Neither calculated nor measured, every value below is a machine-learned model's estimate of what the named method would find. Some random noise has been added.

Evaluating the work of separation for Ag(001) deposited over Cl at an areal density of 1.5 nm^-2 on tetragonal zirconia-structured ZrO2(001) (remark: this method failed a lab check: a work of adhesion's change between two substrates) with ML-estimated r²SCAN+rVV10 gives 0.7 J m⁻².
Our ML-estimated r²SCAN+rVV10 estimate of the work of separation (relaxed separated slabs minus the joined interface, per unit area, with the impurity on its preferred side) for a film of K(110) on PtSi(210) with O at an areal density of 10.2 nm^-2 at the interface (remark: this method has passed no lab check, and failed one on pairs that react) is 2.8 J m⁻².
When the Sn(100)-on-AlF3(01-12) interface carrying 1.1e15 atoms/cm² of H (remark: this method failed a lab check: a work of adhesion's change between two substrates) is treated with ML-estimated r²SCAN+rVV10, the work of separation (relaxed separated slabs minus the joined interface, per unit area, with the impurity on its preferred side) is 0.4 J m⁻².
For a system consisting of the Sb(0001)/Hf-terminated HfB2(0001) stack with an amount of Al equivalent to 1.43 ML between the layers (remark: this method has passed no lab check, and failed one on pairs that react), the ML-estimated r²SCAN+rVV10 impurity-modified work of separation is 1.2 J m⁻².
For an overlayer of Mg(0001) on MgO(001) with 9.3e14 atoms/cm² of O at the buried interface (remark: not checked against measurements), the relaxed separation work (lower of the values for leaving the impurity on the film or on the substrate) at the ML-estimated DFT (r2SCAN) level of theory is 1.7 J m⁻².
